Rough figures, taken from calculations and perturbed at random.

The approximate DFT (r2SCAN) functional places the upper bound to the energy barrier for migration in three dimensions for P<sub>i</sub> diffusion in zircon-type HfSiO<sub>4</sub> (net charge +5) (remark: r2SCAN's barrier changed by -0.31 eV from the smaller supercell to the larger, so it may not be converged in the cell's size; In r2SCAN a form with the displaced host atom further from the guest, or the host further rearranged, lies up to 0.6 eV below the lowest compact form) at 1.4 eV.
Turning to WTeSe on PtSSe (remark: this method failed a lab check: barrier for holes), the approximate r2SCAN+rVV10 with HSE06 band edges barrier height for holes going from PtSSe to WTeSe amounts to about -0.40 eV.
For reference, the approximate hybrid DFT (HSE06) pair binding energy (O<sub>As</sub><sup>•</sup> + Te<sub>As</sub><sup>•</sup> ⇌ (O<sub>As</sub>-Te<sub>As</sub>)<sup>••</sup>, > 0 is attractive) for O on As's site next to Te on As's site in zinc-blende AlAs (F-43m) is 0.02 eV.
At the approximate DFT (r2SCAN) level, the ΔE<sub>m</sub> for migration in the (0 0 1) plane for N<sub>i</sub> diffusion in bulk 2H-WS<sub>2</sub> (singly negative) is 2.92 eV.
System: rhombohedral Bi<sub>4</sub>Te<sub>3</sub> (10-14) with an α-Mg<sub>3</sub>Sb<sub>2</sub> (0001) overlayer; functional: approximate r2SCAN+rVV10 with HSE06 band edges; barrier height for electrons going from Bi<sub>4</sub>Te<sub>3</sub> to Mg<sub>3</sub>Sb<sub>2</sub>: about 0.6 eV.
For reference, the approximate dielectric-dependent hybrid + spin-orbit coupling barrier height for holes going from KNbO<sub>3</sub> to BiScO<sub>3</sub> for KNbO3/BiScO3 on BiScO3(001) is -0.46 eV.
The value we adopt for the approximate PBE0 pair binding energy (N<sub>O</sub>′ + Y<sub>La</sub><sup>×</sup> ⇌ (N<sub>O</sub>-Y<sub>La</sub>)′, > 0 is attractive) of N on O's site next to Y on La's site in hexagonal La2O3 (P-3m1) is -0.01 eV.
Question: For the Pb (111)/single-layer MoSe<sub>2</sub> contact, what is the rigid work of separation in approximate r2SCAN+rVV10? Answer: about 0.4 J/m^2.
According to approximate hybrid DFT (HSE06), the transition level ε(−3/−2) measured from the VBM for a defect pair of a boron-on-silicon substitution and a magnesium-on-silicon substitution in β-Si<sub>3</sub>N<sub>4</sub> equals 2.96 eV.
